Machine-learned estimates follow: all values approximate what the named method would give, and none is a calculation or measurement. Some random noise has been added.

The relaxed work of adhesion for Bi(0001) on calcium hexaboride-type YB6(111) with 8.7 atoms/nm² of N where the two meet (remark: not checked against measurements), according to ML-estimated r2SCAN, is 0.22 J/m².
With ML-estimated r2SCAN, the relaxed work of separation (impurity left on the energetically preferred surface) for Cu(111) on TiSi-ended Ti5Si3(0001) (Mn5Si3 structure) with 1.0e15 atoms/cm² of O trapped beneath the film (remark: not checked against measurements) is 0.83 J/m².
Here the segregation energy for an interface between amorphous Sc0.6La0.4O1.5 and Si(001) containing Al on a host lattice site (remark: an idealized interface; a learned potential made the glass) is given by ML-estimated r2SCAN as -0.61 eV.
This section concerns a film of TiN(001) on TaN(10-11) (ε-TaN structure) with F impurities at 3.6e14 cm⁻² at the interface (remark: not checked against measurements), whose work of separation (relaxed separated slabs minus the joined interface, per unit area, with the impurity on its preferred side) in ML-estimated r2SCAN is 0.4 J/m².
Density functional theory with ML-estimated r2SCAN puts the interfacial work of separation (both surfaces relaxed, impurity retained by the one that binds it more strongly) for a layer of Sn(100) on a substrate of rock salt-type LiF(001) with Cl at a coverage of 1 ML sandwiched between them (remark: not checked against measurements) at 0.3 J/m2.
Using ML-estimated r2SCAN, we find that the interfacial segregation energy (energy at the preferred interface site, taking the semiconductor interior as zero) for the ZrGe (FeB type)/Ge(111) interface with substitutional Zn (remark: an idealized interface) is about -1.06 eV.
The neutral binding energy (referenced to the two isolated neutral defects, positive if pairing is favoured) for the B interstitial taken up by the S monovacancy in ZnS (F-43m), according to ML-estimated HSE06, is 3.7 eV.
